Rough figures, taken from calculations and perturbed at random.

Approximate DFT (r2SCAN) predicts the lowest calculated energy vs. the NN pair (charge +1, separation 3.3 Å) for a silicon–sulfur defect pair (SiGa–SO) in monoclinic gallium(III) oxide to be -0.47 eV.
Modelling the In0.3125Al0.3125Ga0.375P/GaAsP (P fraction 0.25) interface grown on GaAs0.75P0.25(001) with approximate HSE06 + spin-orbit coupling, one finds that the CBO (GaAs0.75P0.25 relative to In0.3125Al0.3125Ga0.375P) is -0.26 eV.
The approximate r2SCAN+rVV10 with HSE06 band edges CBO (Cu2SnS3 relative to PbSe) for PbSe (110) (Fm-3m) covered by Cu2SnS3 (010) (Cc) is 0.07 eV.
Approximate DFT (r2SCAN) predicts the upper bound on the migration barrier in the (0 0 1) plane for Al_i diffusion in ordered crystalline IGZO (q=+3) (remark: r2SCAN's barrier changed by +0.46 eV from the smaller supercell to the larger, so it may not be converged in the cell's size; In r2SCAN a form with the displaced host atom further from the guest, or the host further rearranged, lies up to 0.2 eV below the lowest compact form) to be 2.22 eV.
